# Approximate values from a learned model for real and hypothetical materials (not calculations)

formula & space group & case & method & remark & result \\
\hline
triclinic Ga$_4$O(PO$_4$)$_2$ & P$\bar{1}$, no. 2 & - & ML-r²SCAN & - & hole mass 4.3 m_e \\
tetragonal CaMnHf$_2$Se$_6$ & I4$_1$/amd, no. 141 & - & ML-r²SCAN & - & bulk modulus 49.7 GPa \\
W$_3$Sn in contact with amorphous Al$_2$O$_3$, with 7 interfacial O atoms per nm² & - & - & ML-r²SCAN & a learned potential made the glass & unrelaxed work of separation 1.60 J/m² \\
CsCl-type SmRh(100)/rhombohedral KSmS$_2$(0001) contact, fit 4 & - & - & ML-r2SCAN+rVV10 with HSE06 band edges & this method failed a lab check; 4f levels left out & electron barrier 1.74 eV \\
film of amorphous La$_{0.8}$Si$_{0.2}$O$_{1.6}$ on InGaAs$_2$ & - & - & ML-r2SCAN with hybrid band edges & a learned potential made the glass; this method failed a lab check & electron barrier 3.12 eV \\
Ca5Ga2As6 & Pbam & C on As's site, in the growth that favours it most & ML-r2SCAN with HSE06 band edges & further charges may be stable & formation energy with Fermi level in mid gap 3.05 eV \\
orthorhombic Ba$_{15}$P$_2$SeN$_3$ & Pnnm, no. 58 & - & ML-r2SCAN+rVV10 & - & bulk modulus 13.7 GPa \\
Nb4BTe5 & C2/m & - & ML-r2SCAN+rVV10 & - & shear modulus 40.2 GPa \\